Predictions of a model fitted to DFT (not first-principles results):

| Compound | Symmetry | Case | Functional | Remark | Result |
|---|---|---|---|---|---|
| Ba3SnO(110) [Pm-3m]/NbSe2(0001) [P63/mmc] | - | - | ML-r2SCAN+rVV10 | this method failed a lab check | W_sep 1.4 J m-2 |
| K3Sc2US6 | No. 12 | - | ML-DFT-r2SCAN | - | effective hole mass 19 m0 |
| Mo3Te2O15 | No. 9 | - | ML-DFT-HSE06 | - | predicted energy band gap 3.3 eV |
| Pm-3m CsBr(110) on P63/m Si3N4(10-10) | - | - | ML-r2SCAN+rVV10 | this method failed a lab check | W_sep 0.8 J m-2 |
| amorphous Al72Sr17Si11 oxynitride with 29% N | - | - | ML-DFT-r2SCAN | a learned potential made the glass | static k value 10 |
| Be2HgHOF5 | No. 2 | - | ML-DFT-r2SCAN | - | predicted energy band gap 3.2 eV |
| MoSe2(0001) [P63/mmc]/Ge(110) [Fd-3m] interface | - | - | ML-r2SCAN+rVV10 with HSE06 band edges | - | valence band discontinuity ΔE_v (positive if higher in MoSe2) -0.7 eV |
| Li4Ag2SbAsSe7S | No. 1 | - | ML-DFT-r2SCAN | - | formation energy per atom -0.6 eV atom⁻¹ |
| Na7PuTi3Cr3S14 | P1 | - | ML-r2SCAN+rVV10, averaged at 300 K | - | direction-averaged hole mass 6 m0 |
| (0 0 1)-oriented Cs2MgSnTe4 surface | No. 15 | - | ML-r2SCAN+rVV10 | - | ionization energy 4.5 eV |
| aluminium hydroxide | No. 144 | - | ML-GW (G₀W₀@r2SCAN) | - | predicted energy band gap 9.2 eV |
| NbAs(001) [I41md]/LiAlGe(100) [F-43m] stack | - | - | ML-r2SCAN+rVV10 with HSE06 band edges | this method failed a lab check | electron Schottky barrier 0.3 eV |
| Sn2RuS6 | No. 156 | - | ML-r2SCAN+rVV10 | - | formation energy per atom -0.4 eV atom⁻¹ |
| La2Ta3Nb3O18 | P-6 | - | ML-DFT-HSE06 | - | predicted energy band gap 4.6 eV |
| (0 0 1)-oriented Al4ThN5 surface | No. 139 | - | ML-DFT-r2SCAN | - | E_surf 0.9 J m-2 |
| La(001) on BaWO4(001) (scheelite structure) | - | - | ML-r2SCAN+rVV10 with HSE06 band edges | - | electron Schottky barrier 1.0 eV |
| titanium ditelluride | No. 150 | - | ML-optB86b-vdW | - | formation energy per atom -0.7 eV atom⁻¹ |
| Hf(0001)/single-layer InSe | - | - | ML-r2SCAN+rVV10 with HSE06 band edges | this method failed a lab check | electron Schottky barrier 1.0 eV |
| Nb(110) on TiO2-ended BaTiO3(001) (cubic perovskite structure) | - | - | ML-r2SCAN+rVV10 with HSE06 band edges | - | electron Schottky barrier -0.1 eV |
| EuIrIn4 | No. 63 | - | ML-DFT-r2SCAN | - | bulk modulus B 70 GPa |
| (1 0 0)-oriented Li2ZnIn surface | No. 215 | - | ML-DFT-r2SCAN | - | E_surf 0.8 J m-2 |
| (0001)-oriented FeYO3 surface | No. 148 | - | ML-r2SCAN+U | - | ionization energy 4.6 eV |
| PbSrCe2O6 | P21/m | - | ML-DFT-r2SCAN | - | shear elastic modulus 48 GPa |
| Mg(O2)F2 | No. 12 | - | ML-r2SCAN+rVV10 | - | bulk modulus B 24 GPa |
| yttrium chromite | No. 162 | point defect Vac_O | ML-DD-RSH-CAM | further charges may be stable | charge-state transition level (+1/0) referenced to the VBM 3.2 eV |
| melt-quenched amorphous silicon strontium tantalum oxynitride (Sr/(Si+Sr+Ta) = 0.37, Ta/(Si+Sr+Ta) = 0.11, N/(N+O) = 0.14) | - | - | ML-DFT-r2SCAN | a learned potential made the glass | predicted energy gap including band tails 3.5 eV |
| YZr2TaO8 | No. 13 | - | ML-DFT-r2SCAN | - | static relative permittivity 23 |
| Co2MnAl(110) [Fm-3m]/AlN(11-20) [P63mc] stack | - | - | ML-r2SCAN+rVV10 with HSE06 band edges | this method failed a lab check | electron Schottky barrier 2.9 eV |
| Sr7H12At2 | No. 174 | - | ML-DFT-r2SCAN | - | electronic dielectric permittivity ε_el (r2SCAN meta-GGA) 4.1 |
| BaTiO3/Ba0.5Sr0.5Hf0.75Ti0.25O3 on KSbO3(001) | - | - | an ML model of a dielectric-dependent hybrid+SOC | this method failed a lab check | valence band discontinuity ΔE_v (positive if higher in BaTiO3) 0.6 eV |
| Ba3AlO3NHF | No. 3 | - | ML-r2SCAN+rVV10 | - | formation energy per atom -2.7 eV atom⁻¹ |
| melt-quenched amorphous Te0.58Se0.42 | - | - | an ML model of a learned potential | - | dens. 5.3 g cm⁻³ |